Machine-learning estimates, not calculations

According to surrogate HSE06, interstitial Cl adjacent to an empty C lattice site in 4H-SiC has a Fermi-level-dependent binding energy at mid-gap of 2.82 eV.
According to ML-predicted HSE06, B at a site normally held by Hf adjacent to Si substituting for Hf in baddeleyite-type HfO2 has a defect-pair binding energy for B_Hf(+2) + Si_Hf(+1) → B_Hf–Si_Hf(+3) of 0.88 eV.
According to ML-predicted HSE06, the N_O-Co_i complex in α-Al2O3 [R-3c] has a pair binding energy at total charge +2 of 1.14 eV.
At the estimated HSE06 level, palladium on the silicon site next to a copper interstitial in diamond cubic Si (remark: shallow levels aren't counted) shows a ε(0/-1) − E_V of 0.85 eV.
At the ML-r2SCAN level, the +3 state of Ga atom at an interstitial site in ZrO2 (tetragonal) shows a migration barrier of 1.89 eV.
At the ML-predicted HSE06 level, Sn on Ga's site next to interstitial Cr in β-Ga2O3 shows a charge-neutral pair binding energy of 0.07 eV.